Machine-learning estimates, not calculations

Calculations on the α-Pt2Si(112)/hexagonal MoN(10-10) interface with estimated r²SCAN+rVV10 yield a work of separation per unit area of 2.7 J/m².
With estimated r²SCAN+rVV10, we obtain for Fm-3m Ag(110) on I4/mmm Dy2O2Te(101) (remark: this method failed a lab check: work of separation) a work of separation per unit area of 0.9 J/m².
Calculations on the cubic Rb2PbCl6(110)/tetragonal LaOF(001) interface with estimated r²SCAN+rVV10 yield a work of separation per unit area of 0.7 J/m².
Calculations on the CsCl-type ThTe(111)/pyrite-type PdSb2(111) interface with estimated r²SCAN+rVV10 yield a work of separation per unit area of 3.1 J/m².
Calculations on the Co(0001)–Ti-terminated Ti3AlC2(0001) interface with estimated r²SCAN+rVV10 (remark: this method has passed no lab check, and failed one on pairs that react) yield an interface separation energy of 4.8 J/m².
Calculations on the cubic Ca(100)/tetragonal Cr5B3(001) interface with estimated r²SCAN+rVV10 yield a work of separation per unit area of 2.8 J/m².
Calculations on Fm-3m PtSn2(111) on Fm-3m Ag(111) with estimated r²SCAN+rVV10 yield a work of separation per unit area of 1.5 J/m².
Calculations on the hexagonal Cd(10-10)/hexagonal SrP(10-10) interface with estimated r²SCAN+rVV10 (remark: this method failed a lab check: work of separation) yield a work of separation per unit area of 1.1 J/m².
With estimated r²SCAN+rVV10, we obtain for the orthorhombic SnS(100)/TiSi2-type RuAl2(001) interface a work of separation per unit area of 1.2 J/m².
With estimated r²SCAN+rVV10, we obtain for the fluorite-type NiSi2(110)/monoclinic Ba2ZnO3(001) interface (remark: this method failed a lab check: work of separation) a work of separation per unit area of 1.2 J/m².
With estimated r²SCAN+rVV10, we obtain for the tetragonal Ta3B2(100)/trigonal Pd3P2S8(0001) interface (remark: this method failed a lab check: work of separation) a work of separation per unit area of 2.4 J/m².
With estimated r²SCAN+rVV10, we obtain for the tetragonal CrO2(100)/cubic PbS(110) interface (remark: this method failed a lab check: work of separation) a work of separation per unit area of 1.1 J/m².
With estimated r²SCAN+rVV10, we obtain for the tetragonal SnO2(100)/orthorhombic PbBr2(001) interface a work of separation per unit area of 0.4 J/m².
With estimated r²SCAN+rVV10, we obtain for I41/amd MoB(001) on P4/mbm Hf3Si2(100) a work of separation per unit area of 4 J/m².
With estimated r²SCAN+rVV10, we obtain for the monoclinic CoGe(001)/orthorhombic Fe3Al2Si4(001) interface a work of separation per unit area of 4.7 J/m².
Calculations on Fm-3m Ni(111) on R-3c Ga2O3(0001) with estimated r²SCAN+rVV10 (remark: this method failed a lab check: work of separation) yield a work of separation per unit area of 1.5 J/m².
With estimated r²SCAN+rVV10, we obtain for the hexagonal Li3P(0001)/monoclinic Ba2Bi2O5(10-1) interface a work of separation per unit area of 0.9 J/m².
Calculations on the fcc Au(100)/hexagonal PtSn(10-10) interface with estimated r²SCAN+rVV10 yield a work of separation per unit area of 1.9 J/m².
Calculations on Pnma Cr3C2(001) on P63/mmc AuSn(10-10) with estimated r²SCAN+rVV10 yield a work of separation per unit area of 2.5 J/m².
Calculations on the orthorhombic Zr2Se(010)/tetragonal LuVO4(100) interface with estimated r²SCAN+rVV10 (remark: this method failed a lab check: work of separation) yield a work of separation per unit area of 1.9 J/m².
Calculations on the C15 ScNi2(111)/rhombohedral ZnTiO3(0001) interface with estimated r²SCAN+rVV10 (remark: this method failed a lab check: work of separation) yield a work of separation per unit area of 3.8 J/m².
With estimated r²SCAN+rVV10, we obtain for the tetragonal TiAl(101)/zircon-type HfSiO4(110) interface (remark: this method failed a lab check: work of separation) a work of separation per unit area of 1.3 J/m².
Calculations on Fm-3m Au(110) on P-3m1 Ti2O(01-11) with estimated r²SCAN+rVV10 yield a work of separation per unit area of 3.1 J/m².
With estimated r²SCAN+rVV10, we obtain for the B2 YAg(111)/hexagonal HfB2(10-11) interface a work of separation per unit area of 2.8 J/m².
Calculations on Ia-3 La2O3(110) on Cc BiScO3(010) with estimated r²SCAN+rVV10 yield a work of separation per unit area of 1.8 J/m².
Calculations on Pca21 HfO2(100) on Fm-3m K2S(110) with estimated r²SCAN+rVV10 yield a work of separation per unit area of 0.9 J/m².
Calculations on the L12 VIr3(100)/orthorhombic Rb2PtS2(001) interface with estimated r²SCAN+rVV10 (remark: this method failed a lab check: work of separation) yield a work of separation per unit area of 0.6 J/m².
With estimated r²SCAN+rVV10, we obtain for the cubic HoTe(100)/cubic YB12(100) interface a work of separation per unit area of 1.7 J/m².
With estimated r²SCAN+rVV10, we obtain for the cubic VH2(110)/monoclinic HfS3(001) interface (remark: this method failed a lab check: work of separation) a work of separation per unit area of 1.2 J/m².
Calculations on the cubic Fe(111)/tetragonal NbP(001) interface with estimated r²SCAN+rVV10 yield a work of separation per unit area of 4.7 J/m².
With estimated r²SCAN+rVV10, we obtain for the cubic CaO(100)/wurtz-stannite Cu2CdSiSe4(110) interface a work of separation per unit area of 0.4 J/m².
Calculations on Pm-3m HoTl(110) on Pm-3m SrTiO3(100) with estimated r²SCAN+rVV10 (remark: this method failed a lab check: work of separation) yield a work of separation per unit area of 2.4 J/m².